| formula | symmetry | case | method | remark | result |
|---|---|---|---|---|---|
| C28H40N2 | P-1 | Li on H's site | ML-r²SCAN with HSE06 band edges | further charges may be stable | charge-state transition level (0/-) referenced to the VBM 3.79 eV |
| Ba$_{4}$Zr$_{3}$O$_{10}$ (001) surface | No. 61 | - | ML-r²SCAN | - | E$_{vac}$ − E$_{VBM}$ 4.00 eV |
| vanadium(V) oxide | No. 11 | - | ML-r²SCAN and r²SCAN+rVV10 | - | static dielectric constant κ 31.2 |
| LiSm$_{2}$(SO$_{4}$)$_{2}$F$_{3}$ | No. 15 | - | ML-r²SCAN | - | static dielectric constant κ 8.9 |
| Ba$_{0.5}$Pb$_{0.5}$Hf$_{0.5}$Sn$_{0.5}$O$_{3}$/LaGa$_{x}$In$_{1-x}$O$_{3}$ (x = 0.5) heterostructure (substrate: PbZr$_{0.25}$Sn$_{0.75}$O$_{3}$(001)) | - | - | an ML model of a dielectric-dependent hybrid+SOC | this method failed a lab check | conduction band offset E$_{c}$(LaGa$_{0.5}$In$_{0.5}$O$_{3}$) − E$_{c}$(Ba$_{0.5}$Pb$_{0.5}$Hf$_{0.5}$Sn$_{0.5}$O$_{3}$) 0.19 eV |
| CePuTl3BiS6 | P-1 | - | ML-r²SCAN+rVV10 | - | valence-band hole effective mass 27.1 mₑ |
| TiCu$_{6}$Si$_{6}$GeO$_{19}$ | No. 160 | - | ML-HSE06, on the structure from r²SCAN+U | - | ε$_{∞}$ 3.24 |
| In2TeSe5 | P-3m1 | - | ML-r²SCAN+rVV10 | - | predicted electronic band gap 0.00 eV |
| amorphous germanium-antimony-tellurium-selenium (11 at.% Ge, 15 at.% Sb, 59 at.% Te and 15 at.% Se) | - | - | ML-r²SCAN with HSE06's shift | a learned potential made the glass; this method failed a lab check | predicted Tauc bandgap E$_{g}$ 0.69 eV |
| AgGaSe2 | I-42d | Li on Ag's site, in the growth that favours it most | ML-r²SCAN+rVV10 with HSE06 band edges | further charges may be stable | formation energy (E$_{F}$ = E$_{g}$/2) 0.06 eV |
| Ni$_{2}$Rh$_{2}$O$_{5}$ | No. 166 | - | ML-r²SCAN+U | - | enthalpy of formation -0.98 eV/atom |
| amorphous germanium-antimony-selenium-sulfur (32 at.% Ge, 9 at.% Sb, 52 at.% Se and 7 at.% S) | - | - | an ML model of a learned potential | - | ρ$_{mass}$ 4.42 g/cm³ |
| Sc6YZr5 | C2/m | - | ML-r²SCAN | - | plasma frequency 2.52 eV |
| Pt (111) bonded to Al$_{2}$SiO$_{5}$ (101) (andalusite type) | - | - | ML-r²SCAN+rVV10 with HSE06 band edges | - | n-SBH 3.68 eV |
| film of hexagonal TaB$_{2}$ (0001) on grossite CaAl$_{4}$O$_{7}$ (100) | - | - | ML-r²SCAN+rVV10 with HSE06 band edges | this method failed a lab check | n-SBH 1.59 eV |
| BaMgPF | No. 129 | (Ba_Mg + Mg_Ba) defect complex, charge: 0 | ML-r²SCAN | - | formation energy of a close antisite pair 4.69 eV |
| Y$_{2}$CoIn$_{8}$ | No. 123 | - | ML-r²SCAN | - | enthalpy of formation -0.39 eV/atom |
| 1L WSi$_{2}$N$_{4}$ contacted by Ni (111) | - | - | ML-r²SCAN+rVV10 with HSE06 band edges | this method failed a lab check | n-SBH 0.78 eV |
| RbBiHf2O6 | P1 | - | ML-r²SCAN0 | - | predicted electronic band gap 5.70 eV |
| AgMnTlSiTe$_{4}$ | No. 82 | antisite thallium on the silver sublattice | ML-r²SCAN+rVV10 with HSE06 band edges | further charges may be stable | charge-state transition level (+/0) referenced to the VBM 0.58 eV |
| Os(0001) on CaO(110) (rock salt structure) | - | - | ML-r²SCAN+rVV10 with HSE06 band edges | - | n-SBH 2.27 eV |
| 1L GaTe contacted by AuAl$_{2}$ (111) | - | - | ML-r²SCAN+rVV10 | - | unrelaxed W$_{sep}$ 0.44 J/m² |
| LaCu2 on ZnS(110) | - | - | ML-r²SCAN with HSE06 band edges | this method failed a lab check | n-SBH 0.96 eV |
| P63mc InN(11-20) on F-43m ZnS(110) | - | - | ML-r²SCAN+rVV10 with HSE06 band edges | - | valence band offset E$_{v}$(InN) − E$_{v}$(ZnS) 0.06 eV |
| Ca$_{2}$BiF | No. 14 | substitutional oxygen on the bismuth site | ML-HSE | further charges may be stable | charge-state transition level (+/0) referenced to the VBM 1.06 eV |
| SrZr$_{x}$Ti$_{1-x}$O$_{3}$ (x = 0.5)/KNbO$_{3}$ heterostructure (substrate: NdGaO$_{3}$(001)) | - | - | an ML model of a dielectric-dependent hybrid+SOC | this method failed a lab check | conduction band offset E$_{c}$(KNbO$_{3}$) − E$_{c}$(SrZr$_{0.5}$Ti$_{0.5}$O$_{3}$) -1.59 eV |
| BaMgPt$_{2}$O$_{6}$ | No. 12 | - | ML-r²SCAN | - | electron band mass 2.39 mₑ |
| LaRuGe | No. 62 | - | ML-r²SCAN | without LO-TO splitting | top zone-centre optical mode 225 cm^-1 |
| 1L PdS$_{2}$ contacted by IrTe$_{2}$ | - | - | ML-r²SCAN+rVV10 | - | unrelaxed W$_{sep}$ 0.31 J/m² |
| amorphous Si74B19Fe7 oxide | - | - | ML-r²SCAN+rVV10 | a learned potential made the glass | energy of formation ΔE$_{f}$ -2.87 eV/atom |
| Na2YZrB4Pt12Au4 | I4/mmm | - | ML-r²SCAN | - | bulk modulus B 173 GPa |
| La$_{8}$As$_{3}$NSe$_{4}$ | No. 166 | - | ML-r²SCAN+rVV10 | - | plasma frequency 3.19 eV |